amorphous Si74Ca20Hf6 oxide by ML-DFT (r2SCAN) (remark: a learned potential made the glass) -> static relative permittivity 6.18
LaCoN in R-3m, no. 166, (10-17) face by an ML model of the study of adsorption in HSE06+D4 (starting from r2SCAN's structures) -> ΔE_S* (HSE06+D4) -2.96 eV
YSc8 in I4/mmm, no. 139, (001) face by ML-DFT (r2SCAN) -> work function Φ 3.11 eV
LaGaAs in Cmc21, no. 36 by ML-DFT (r2SCAN) -> mean linear CTE at room temperature 12.3 10⁻⁶/K
Y7V8MoO32 in C2, interstitial Mo by ML-r2SCAN with HSE06 band edges (remark: further charges may be stable) -> charge-state transition level (0/−) referenced to the VBM 2.09 eV
TiS/4H-SiC (000-1) contact by ML-r2SCAN with HSE06 band edges (remark: this method failed a lab check) -> n-type Schottky barrier 0.97 eV
CaAl4O7 in C2/c, no. 15, neutral vacant O site, O-rich regime by ML-hybrid DFT (HSE06) -> defect formation enthalpy ΔHf 6.29 eV
ScTaW3Ni3 in P-6m2, no. 187, (20-21) face by ML-DFT (r2SCAN) -> ΔE_ads(CO) at the r²SCAN level -2.94 eV
GaSb with an a-Nb0.7Y0.3O2.2 overlayer by ML-r2SCAN with hybrid band edges (remark: a learned potential made the glass; this method failed a lab check) -> CBO (Nb0.7Y0.3O2.2 relative to GaSb) 1.04 eV
NaSrAt3Pb2Cl3 in Imm2, no. 44 by ML-hybrid DFT (HSE06) -> estimated Eg 1.73 eV
Sr3Ag8TiNb3O13 in P-1, (110) surface by ML-r2SCAN+rVV10 -> E_surf 1.15 J/m^2
Sr4PtHf3O8(OH)8 in P2 by ML-DFT (r2SCAN) -> electronic part of the relative permittivity at the r²SCAN level 3.51
La5Si3 on F-terminated diamond(111) by ML-r2SCAN with HSE06 band edges (remark: this method failed a lab check) -> n-type Schottky barrier 0.42 eV
SSiO4 in P21212, no. 18 by ML-r2SCAN+U -> estimated Eg 5.53 eV
Hg3ZnS4 in I-42m, no. 121, (110) face by an ML model of the study of adsorption in HSE06+D4 (starting from r2SCAN+rVV10's structures) -> ΔE_O* (HSE06+D4) 2.47 eV
TiMoP2 in Amm2, no. 38, (001) face by ML-RPBE -> RPBE ΔE_ads(*H) -0.73 eV
YBi2 in Cmce, no. 64, single Y ↔ Bi site swap, charge: 0 by ML-r2SCAN+rVV10 -> close anti-site pair energy 2.40 eV
TaNi2/ZnO (000-1) contact by ML-r2SCAN with HSE06 band edges (remark: this method failed a lab check) -> n-type Schottky barrier 0.22 eV
IrCuB in Fdd2, no. 43, (311) face by ML-DFT (r2SCAN) -> work function Φ 5.16 eV
Ca2NbAl3CrGe3S9 in C2/m, Ca migration by the interstitial mechanism, charge: 2, path: the easiest by ML-r2SCAN on a learned potential's paths -> migration energy barrier 0.83 eV
In0.0625Al0.0625Ga0.875P/Al0.9375Ga0.0625As0.8125Sb0.1875 heterostructure, (001) orientation, at the in-plane lattice constant of GaAs by ML-HSE06 with spin–orbit coupling (remark: this method failed a lab check) -> valence band lineup (In0.0625Al0.0625Ga0.875P measured from Al0.9375Ga0.0625As0.8125Sb0.1875) -0.20 eV
glassy Ti0.61Ga0.23Sr0.16O1.725 by ML-r2SCAN with HSE06's shift (remark: a learned potential made the glass; this method failed a lab check) -> estimated Tauc gap 4.29 eV
glassy As21Te31W48 by ML-r2SCAN with HSE06's shift (remark: a learned potential made the glass; this method failed a lab check) -> estimated Tauc gap 1.71 eV
MgTi5N6 in C2/m, no. 12, (201) face by an ML model of the study of adsorption in HSE06 (starting from r2SCAN's structures) -> N adsorption energy (HSE06) 1.07 eV